# Surrogate-model predictions for possibly hypothetical materials (not simulated directly)

HgTi2O5 (space group C2, monoclinic) | ML-r2SCAN | max. coupling kt²: 2.62 %
Bi2CuFeO6 (space group R3) | ML-r2SCAN+U and HSE06 | max. coupling kt²: 20.33 %